Q: What does ML-r²SCAN give for Ta₂₀.₃Si₉.₃La₄.₈O₄₄N₂₁.₇ glass (remark: a learned potential made the glass)?
A: The predicted gap with tail states is 2.6 eV.